Throughout this document, values are a machine-learned model's estimates of what the named functional would produce, not calculations or measurements. Some random noise has been added.

Turning to a sulfur interstitial defect neighboring a lithium substitutional on silicon (S(i)–Li(Si)) in zinc-blende Si0.5Ge0.5 (ordered alloy phase), the ML-predicted hybrid DFT (HSE06) binding energy (neutral defects, energy cost of separating the pair) amounts to 2.04 eV.
Entry for nickel monoaluminide (110) bonded to N-terminated tantalum nitride (101̄2) (tungsten carbide structure) with S at a dose of 8.0e14 cm^-2 in between (remark: this method has passed no lab check, and failed one on pairs that react): ML-predicted r2SCAN+rVV10 separation energy per unit area (after relaxation, impurity kept on the side that minimizes the energy) = 0.8 J/m^2.
Entry for the Y_Si-V_Si associate in zinc-blende Si0.5Ge0.5 (modeled as an ordered alloy): ML-predicted hybrid DFT (HSE06) pairing energy for neutral defects (positive = bound) = 3.3 eV.
According to ML-predicted hybrid DFT (HSE06), the E_bind for neutral defects (energy cost of separating the pair) for a vacancy of Sr next to Cu on Ti's site in tetragonal SrTiO3 (I4/mcm) equals -0.9 eV.
The entry for interstitial N next to interstitial Nb in diamond-cubic Ge (Fd-3m) records the ML-predicted hybrid DFT (HSE06) binding energy (positive if they attract) (between neutral defects) as 2.3 eV.
Checked the ML-predicted hybrid DFT (HSE06) pairing energy (positive means attraction) for neutral pair from neutral constituents for a pair made of Na at an interstitial site and a Se-for-Ge substitution in zinc-blende Si₀.₅Ge₀.₅ (ordered alloy) and got 0.4 eV.
Note that the ML-predicted DFT (r2SCAN) separation energy per unit area (after relaxation, impurity kept on the side that minimizes the energy) for lanthanum scandate (100) (orthorhombic perovskite structure) covered first with C at a coverage of 1/2 ML and then with strontium(001) (remark: not checked against measurements) is 0.8 J/m^2.
[ML-predicted DFT (r2SCAN)] The segregation energy (minimum dopant energy over interface sites minus its energy within the semiconductor) for the Hf interstitial at the interface of Rh₂Sb on silicon(001) (remark: an idealized interface) is -2.9 eV.
